Surrogate-model predictions

## monoclinic HfO2 (P21/c), niobium substituting for hafnium beside niobium substituting for hafnium
ML-HSE06 results
charge-conserving binding energy for Nb_Hf(0) + Nb_Hf(0) → Nb_Hf–Nb_Hf(0): 0.13 eV

## monoclinic ZrO2 (P21/c), Se on the O sublattice next to an interstitial Cl atom
ML-HSE06 results
charge-neutral pair binding energy: 0.41 eV

## sapphire (Al2O3), C substituting for O and K substituting for Al side by side
ML-estimated HSE06 results
complex binding energy, C_O(+6) + K_Al(0) → C_O–K_Al(+6): 4.67 eV

## β-Ga2O3, C on O's site next to N on O's site
surrogate HSE06 results
association energy for C_O(+4) + N_O(0) → C_O–N_O(+4): 1.74 eV